Machine-learning estimates, not calculations

ML-r2SCAN+rVV10 predicts that LaSn3(111) (Pm-3m) covered by Ag(111) (Fm-3m) has an ideal work of separation of 1.6 J/m².

ML-r2SCAN+rVV10 gives V(110)/C-ended WC(0001) (tungsten carbide type) (remark: this method has passed no lab check, and failed one on pairs that react) an ideal work of separation of 9.37 J/m².

ML-r2SCAN+rVV10 gives Im-3m Mo(110) on Pm-3m TmTl(110) an ideal work of separation of 3.08 J/m².

ML-r2SCAN+rVV10 predicts that Nb5B6(010) (Cmmm) covered by Th(100) (Fm-3m) has an ideal work of separation of 3.4 J/m².

ML-r2SCAN+rVV10 predicts that P-6m2 NbN(10-12) on Fm-3m Ag(100) has an ideal work of separation of 2.76 J/m².

ML-r2SCAN+rVV10 gives Pm-3m HfIr3(110) on Pnma SrSnO3(001) (remark: this method failed a lab check: work of separation) an ideal work of separation of 2.8 J/m².

ML-r2SCAN+rVV10 gives Pm-3m NbIr3(100) on P63mc BeO(10-10) (remark: this method failed a lab check: work of separation) an ideal work of separation of 1.57 J/m².

ML-r2SCAN+rVV10 gives Y6WO12(10-11) (R-3) covered by Ti2GaC(0001) (P63/mmc) (remark: this method failed a lab check: work of separation) an ideal work of separation of 2.39 J/m².

ML-r2SCAN+rVV10 gives ZnSnP2(100) (I-42d) covered by NdOCl(001) (P4/nmm) an ideal work of separation of 0.36 J/m².

ML-r2SCAN+rVV10 predicts that KErS2(10-11) (R-3m) covered by Gd2BiO2(001) (I4/mmm) (remark: this method failed a lab check: work of separation) has an ideal work of separation of 1.46 J/m².

ML-r2SCAN+rVV10 gives RbCl(100) (Fm-3m) covered by Ca(111) (Fm-3m) (remark: this method failed a lab check: work of separation) an ideal work of separation of 0.17 J/m².

ML-r2SCAN+rVV10 predicts that Co(0001)/MoO2(100) (tugarinovite type) (remark: this method has passed no lab check, and failed one on pairs that react) has an ideal work of separation of 2.09 J/m².